Properties predicted by machine learning for known or invented materials (not simulated directly):

## CsLi3Ba3Ga3(010) surface (space group Cmcm)
ML-r2SCAN+rVV10 results
surface energy: 0.19 J m-2

## silver gallium selenide (AgGaSe2) (space group I-42d), Mg dopant on a Ga site
ML-r2SCAN+rVV10 with HSE06 band edges results
remark: further charges may be stable
charge-state transition level (0/-) referenced to the VBM: 0.03 eV